A fitted model's guesses for possibly hypothetical materials (not simulated directly):

With ML-r²SCAN, we obtain for NiEuSi₃ (I4mm) an interconnect figure of merit ρλ of 20.3 ×10⁻¹⁶ Ω m².
Calculations on La4MnAl2 (R-3m) with ML-r²SCAN yield an interconnect figure of merit ρλ of 26.6 ×10⁻¹⁶ Ω m².
With ML-r²SCAN, we obtain for Ba3Sc21In4Rh8 (Immm) an interconnect figure of merit ρλ of 36.5 ×10⁻¹⁶ Ω m².
Calculations on Zn₃La₄Sr (P4/mmm) with ML-r²SCAN yield an interconnect figure of merit ρλ of 24.1 ×10⁻¹⁶ Ω m².